Estimates, from a fitted model

# ML-estimated electron effective mass [m₀]; ML-estimated melting point [kelvin]
AlBa3GaO6: 0.480 1806
BeGeP2: 0.353 1633
Br2CuO6: 7.3 549
O11Ta2Tl4: 0.277 1509
Fe3KS5: 5.8 1083
AlCa4NbO8: 1.47 2104
GeZn2: 0.140 789
Al3La2P3Sb2: 0.398 1538
Br2Eu: 0.52 1044
BaCa2P2: 0.58 1805
rhombohedral Br9Rb3Y2 (#167): 2.04 1008
Sr3N2: 0.258 1527
KSe: 0.472 876
BiTe0.95Se0.05Br: 0.178 776
BaBrCl: 0.57 1115
Sr2.99Ba0.01P2O8: 0.53 1916
monoclinic GeSe6Te2 (#12): 0.203 675
AlTeBr: 0.59 880
orthorhombic Ir0.95P0.05S2 (#62): 1.35 1583
cubic N0.96Eu0.04Te (#225): 0.51 658
Mn3S6ScTb: 1.13 1602
SbI: 0.221 594
Te2TlTm: 0.54 1496
As4CaCd3Si: 0.151 1251